## CaFe(SeO4)2 (I-4m2)
ML-r2SCAN+U and HSE06 results
total (electronic + ionic) dielectric constant: 9

## HgTaPO6 (P-31c)
ML-r2SCAN meta-GGA results
total (electronic + ionic) dielectric constant: 23

## Ti2Ru3Si2 (R3m, #160)
ML-r2SCAN meta-GGA results
total (electronic + ionic) dielectric constant: 58

## Li4As2O7 (P-1, #2)
ML-r2SCAN meta-GGA results
total (electronic + ionic) dielectric constant: 5.8